These calculated values have been blurred a little, so none is exact.

Approximate r²SCAN+rVV10 with HSE06 band edges VBO (LaAlO3 relative to CaMnO3) for cubic LaAlO3(110) grown on CaMnO3(001): 0.47 eV.
We consider migration of the Na interstitial in rhombohedral lanthanum aluminum oxide (R-3c, 1+ charge state), for which the approximate r2SCAN 3D migration barrier is about 1.71 eV.
The value we adopt for the approximate HSE06 metastable E_CBM - E(2+/+) of an Ag–As defect pair (Ag_Cd–As_Te) in cadmium(II) telluride (remark: a lower state of Ag_Cd–As_Te(+1) may be missing) is 1.3 eV.
Method: approximate r²SCAN+rVV10 with HSE06 band edges; property: CBO (HfSe2 relative to Sr3Ti2O7); structure: HfSe2(0001) grown on Sr3Ti2O7(001); value: -2.9 eV.
